ML estimates (not calculations)

ML-DFT (r2SCAN) run on Ta2SbO7 (Cc) finished: bulk modulus = 140 GPa
ML-DFT (r2SCAN) run on amorphous SiO2/HfO2 with an oxide layer of 75% U and 25% Ag (remark: a learned potential made the glass; this method failed a lab check; the HfO2 is largely crystalline) finished: Vth change = -0.366 V
ML-DFT (r2SCAN) run on HgSiN2 (F-43m), (210) surface finished: specific surface energy = 0.85 J m-2
ML-hybrid DFT (HSE06) run on a-GeTeSe (atomic ratio Ge:Te:Se = 71:9:20) (remark: a learned potential made the glass) finished: estimated bandgap energy with band tails omitted = 1.44 eV
ML-DFT (r2SCAN) run on YScRh4In2 (P4/mmm, No. 123) finished: bulk modulus = 152 GPa
ML-r²SCAN with HSE06's shift run on a-Sc–Si–O–N (23.3 at.% Sc, 17.6 at.% Si, 36.6 at.% O and 22.4 at.% N) (remark: a learned potential made the glass; this method failed a lab check) finished: estimated E_Tauc = 4.21 eV
an ML model of a dielectric-dependent hybrid + SOC run on La0.5Y0.5LuO3/SrSnO3, pseudomorphic on LaInO3(001) (remark: this method failed a lab check) finished: hole barrier from La0.5Y0.5LuO3 into SrSnO3 = 1.00 eV
ML-r²SCAN+rVV10 run on C12H13NO3S (P2_1, No. 4) finished: m_e* = 6.6 m_e
ML-r²SCAN+rVV10 run on RbHgPuS3 (Cmcm, No. 63) finished: hole mass = 2.46 m_e
ML-DFT (r2SCAN) run on Ag3GaAl2 (P4/mmm, No. 123) finished: ħω_p = 7.52 eV
ML-DFT (r2SCAN) run on CaIr2Ge2 (I4/mmm, No. 139) finished: ħω_p = 4.38 eV
ML-hybrid DFT (HSE06) run on Ce3TiCo4Sb4O24 (Cm), (111) surface, from the bulk band edges finished: E_vac − E_VBM = 7.81 eV